Estimates, from a fitted model

ML-estimated band gap [electron-volts]
CsSb2S3.96Se0.04 1.97
Nd1.98Dy0.02S3 2.64
Cs3PtCl7 2.15
Sb1.96Cu0.04S3 1.62
Rb6Fe4S7 1.46
Bi0.46Sb1.54Se2.8S0.2 1.00
AlAs0.95N0.05 2.00
BeNa8WO8 3.75
SrTaN0.95Cl0.05O2 2.24
Sn0.11Pb0.89Se 0.10
ZnLa2CuS4 (Cmcm) 2.20
LiCr2BiO8 (I-4) 2.10
Sr2LuCoN6 1.24
InAl2.9Ga0.1As4 2.02
Cs2WO0.9Cl5.1 1.22
RbBaAsS4 2.93